Estimated by a model fitted to DFT

Compound, Theory, Remark, Work per unit area to separate the interface into two free surfaces [J m-2]
cubic LiGa(100) covered by hexagonal Zr(101̄0), ML-r2SCAN+rVV10, -, 2.39
tetragonal Sr₄P₂O(101) covered by hexagonal Re(0001), ML-r2SCAN+rVV10, this method failed a lab check: work of separation, 1.89
tetragonal BaSrTi₂O₆(100) [perovskite (110)] covered by cubic Mo(110), ML-r2SCAN+rVV10, this method failed a lab check: work of separation, 1.92
orthorhombic Nb₂C(100) covered by orthorhombic TiB(001), ML-r2SCAN+rVV10, -, 4.65